Task: estimate the ML-r²SCAN+rVV10 with HSE06 band edges result for an In antisite on the La site in La3In3Bi4 [I-43d] (remark: further charges may be stable).
Answer: charge-state transition level (−1/0) referenced to the VBM 0.32 eV

Task: estimate the ML-r²SCAN with HSE06 band edges result for a C dopant on a N site in ZnBeZr2N4 [I-4] (remark: further charges may be stable).
Answer: charge-state transition level (−1/0) referenced to the VBM 1.22 eV

Q: What does ML-r²SCAN with HSE06 band edges give for a vacant O site in NASICON-type KSn2(PO4)3 (remark: further charges may be stable)?
A: The charge-state transition level (−1/0) referenced to the VBM is 5.16 eV.

Q: What does ML-HSE give for a N dopant on an O site in InBO3 [R-3c] (remark: further charges may be stable)?
A: The charge-state transition level (−1/0) referenced to the VBM is 2.84 eV.

Task: estimate the ML-r²SCAN+rVV10 with HSE06 band edges result for a vacant Li site in Li2HfTe3 [C2/m] (remark: further charges may be stable).
Answer: charge-state transition level (−1/0) referenced to the VBM 0.00 eV

Task: estimate the ML-r²SCAN with HSE06 band edges result for a Se dopant on a P site in Ca2Si2AsP3 [C2] (remark: further charges may be stable).
Answer: charge-state transition level (−1/0) referenced to the VBM 1.64 eV

Task: estimate the ML-r²SCAN with HSE06 band edges result for a Mg dopant on an In site in CdIn4S7 [C2/c] (remark: further charges may be stable).
Answer: charge-state transition level (−1/0) referenced to the VBM 0.50 eV

Task: estimate the ML-r²SCAN+rVV10 with HSE06 band edges result for a vacant Sr site in SrCuPS4 [I-4] (remark: further charges may be stable).
Answer: charge-state transition level (−1/0) referenced to the VBM 0.52 eV

Q: What does ML-HSE give for Ge vacancy in GeAs2 [Pbam] (remark: further charges may be stable)?
A: The charge-state transition level (−1/0) referenced to the VBM is 0.85 eV.

Q: What does ML-r²SCAN with HSE06 band edges give for a Ni dopant on a Si site in Cu2CdSiSe2S2 [C2] (remark: further charges may be stable)?
A: The charge-state transition level (−1/0) referenced to the VBM is 0.72 eV.

Task: estimate the ML-r²SCAN with HSE06 band edges result for C on N's site in NaZnAl2N3 [P21/c] (remark: further charges may be stable).
Answer: charge-state transition level (−1/0) referenced to the VBM 1.39 eV

Task: estimate the ML-HSE result for a Si dopant on an Al site in GaAl2P3 [Cc] (remark: further charges may be stable).
Answer: charge-state transition level (−1/0) referenced to the VBM 2.41 eV

Task: estimate the ML-r²SCAN with HSE06 band edges result for a Br dopant on a Ba site in BaSrZn2O2Se2 [P3m1] (remark: further charges may be stable).
Answer: charge-state transition level (−1/0) referenced to the VBM 1.71 eV

Q: What does ML-r²SCAN+rVV10 with HSE06 band edges give for a Mg dopant on a Tb site in CsTbZnSe3 [Cmcm] (remark: further charges may be stable; 4f levels left out)?
A: The charge-state transition level (−1/0) referenced to the VBM is 0.58 eV.

Q: What does ML-HSE give for Al on Te's site in BaCaTe4 [P4/nbm] (remark: further charges may be stable)?
A: The charge-state transition level (−1/0) referenced to the VBM is 0.33 eV.

Q: What does ML-HSE give for a Mg dopant on an Al site in AlICl6 [P2_1] (remark: further charges may be stable)?
A: The charge-state transition level (−1/0) referenced to the VBM is 1.10 eV.

Task: estimate the ML-r²SCAN with HSE06 band edges result for a Li dopant on a Zn site in Zn2SiO4 [Pnma] (remark: further charges may be stable).
Answer: charge-state transition level (−1/0) referenced to the VBM 1.50 eV

Q: What does ML-HSE give for a vacant Cd site in Rb3Y3Cd3Ag2S10 [R-3m] (remark: further charges may be stable)?
A: The charge-state transition level (−1/0) referenced to the VBM is 0.37 eV.

Q: What does ML-r²SCAN with HSE06 band edges give for a Ca dopant on an Al site in YAl3(BO3)4 [R32] (remark: further charges may be stable)?
A: The charge-state transition level (−1/0) referenced to the VBM is 1.72 eV.

Task: estimate the ML-r²SCAN+rVV10 with HSE06 band edges result for a Sn antisite on the S site in Ca2SnS4 [P-1] (remark: further charges may be stable).
Answer: charge-state transition level (−1/0) referenced to the VBM 2.01 eV

Q: What does ML-DD-RSH-CAM give for a vacant S site in Cs4VAg2P3S15 [P-1] (remark: further charges may be stable)?
A: The charge-state transition level (−1/0) referenced to the VBM is 2.58 eV.

Task: estimate the ML-r²SCAN with HSE06 band edges result for S on F's site in SrNiF6 [R-3m] (remark: further charges may be stable).
Answer: charge-state transition level (−1/0) referenced to the VBM 3.66 eV

Task: estimate the ML-HSE result for a K dopant on a Ba site in orthorhombic Ba2In2O5 (remark: further charges may be stable).
Answer: charge-state transition level (−1/0) referenced to the VBM 0.06 eV

Task: estimate the ML-r²SCAN with HSE06 band edges result for a N dopant on an O site in double perovskite Ba2InSbO6 (remark: further charges may be stable).
Answer: charge-state transition level (−1/0) referenced to the VBM 2.31 eV

Q: What does ML-HSE give for a Cr dopant on a Ge site in Ba2GaGeAs [P2_1/m] (remark: further charges may be stable)?
A: The charge-state transition level (−1/0) referenced to the VBM is 0.24 eV.

Task: estimate the ML-HSE result for a C dopant on a N site in YAl3N4 [Cm] (remark: further charges may be stable).
Answer: charge-state transition level (−1/0) referenced to the VBM 1.54 eV

Q: What does ML-r²SCAN with HSE06 band edges give for a Mn dopant on an Y site in YSc3O6 [P2_1/m] (remark: further charges may be stable)?
A: The charge-state transition level (−1/0) referenced to the VBM is 2.12 eV.

Task: estimate the ML-r²SCAN+rVV10 with HSE06 band edges result for Mg on Bi's site in BiCuO2 [P21/m] (remark: further charges may be stable).
Answer: charge-state transition level (−1/0) referenced to the VBM 0.22 eV

Task: estimate the ML-r²SCAN with HSE06 band edges result for a Ge dopant on an Al site in CaAlF5 [C2/c] (remark: further charges may be stable).
Answer: charge-state transition level (−1/0) referenced to the VBM 6.50 eV

Task: estimate the ML-DD-RSH-CAM result for a vanadium antisite on the Te site in CaVCu2Te2Se [R-3m] (remark: further charges may be stable).
Answer: charge-state transition level (−1/0) referenced to the VBM 0.76 eV

Task: estimate the ML-HSE result for a Pb dopant on a Bi site in BiScTe3 [R3m] (remark: further charges may be stable).
Answer: charge-state transition level (−1/0) referenced to the VBM 0.00 eV

Task: estimate the ML-r²SCAN with HSE06 band edges result for a Cr dopant on a Mg site in Mg6GeO8 [Fm-3m] (remark: further charges may be stable).
Answer: charge-state transition level (−1/0) referenced to the VBM 6.02 eV